I4/mmm In(101) on P4/nmm LaOBr(001)
functional: ML-r2SCAN+rVV10
remark: this method failed a lab check
W_sep: 0.25 J/m2

PtCoO2(0001)/MgTe(10-10) interface
functional: ML-r2SCAN+rVV10
remark: this method failed a lab check
W_sep: 2.74 J/m2